Task: estimate the ML-r2SCAN result for amorphous SiO2/HfO2 with an oxide layer of 50% Lu and 50% Sc (remark: a learned potential made the glass; this method failed a lab check; the HfO2 is largely crystalline).
Answer: shift in threshold voltage -0.188 V

Q: What does ML-r²SCAN and r²SCAN+rVV10 give for Be1 Br5 Ca1 K1 (space group C2/c)?
A: The optical permittivity ε$_{opt}$ is 2.89.

Task: estimate the ML-r²SCAN+D4 result for Cu1 S3 Sr2(100) (space group Immm).
Answer: surface energy 0.61 J m⁻²

Q: What does ML-r²SCAN with HSE06 band edges give for Ca vacancy in Ca3Th2O7 (space group Fmm2) (in the growth that favours it most) (remark: further charges may be stable)?
A: The E$_{form}$ (E$_F$ at midgap) is 0.19 eV.

Task: estimate the ML-DD-RSH-CAM result for Nb$_{\mathrm{Mo}}$ in Bi2 Mo2 O9 (space group P$\bar{1}$) (remark: further charges may be stable).
Answer: (0/1-) CTL above the VBM 1.16 eV

Task: estimate the ML-RPBE result for the (111) surface of GdPd2O4 (space group C2/c).
Answer: E$_{ads}$(H) from RPBE -1.31 eV

Task: estimate the ML-r²SCAN+rVV10 result for bilayer ZrAs (remark: this method failed a lab check).
Answer: work of separation 0.411 J m⁻²

Task: estimate the ML-r²SCAN+rVV10 result for a fcc Au (100)/fcc Cu (111) stack (remark: this method failed a lab check).
Answer: work of separation 2.95 J m⁻²

Q: What does an ML model of the study of adsorption in HSE06 (starting from r²SCAN+rVV10's structures) give for La1 Ni1(110) (space group Pm$\bar{3}$m)?
A: The adsorption energy E$_{ads}$ of O at the HSE06 level is -1.97 eV.

Q: What does ML-HSE06 give for Al4 Pt1 Rh7 Sc2 Ti2 (space group P4/mmm)?
A: The predicted bandgap energy is 0.00 eV.

Task: estimate the ML-r2SCAN result for the (001) surface of Fe2Sc3B2N3 (space group I4/mmm).
Answer: surface energy 1.46 J m⁻²

Task: estimate the ML-HSE06+SOC result for a Si$_{0.75}$Ge$_{0.125}$Sn$_{0.125}$/ZnSe heterostructure, strained to Ge (110) (remark: this method failed a lab check).
Answer: conduction band offset of the second layer with respect to the first layer 0.23 eV

Task: estimate the ML-r²SCAN+rVV10 with HSE06 band edges result for a Nb (110) coating on Sn-terminated SrSnO$_3$ (010).
Answer: n-type SBH 0.13 eV

Task: estimate the ML-r2SCAN result for neutral Va$_{\mathrm{Ag}}$ in Ag1 Ca4 Dy2 (space group P6$_3$/m) (Ag-rich chemical potentials).
Answer: ΔE$_f$ 1.02 eV

Task: estimate the ML-r²SCAN+rVV10 result for Ca1 Hg1 In1 O14 Ta3 Tl2 (space group C2/m).
Answer: enthalpy of formation -2.29 eV/atom

Q: What does ML-HSE06 give for W$_{\mathrm{Zr}}$ in B6 Ba7 O18 Zr1 (space group R$\bar{3}$) (remark: further charges may be stable)?
A: The (1+/0) CTL above the VBM is 3.19 eV.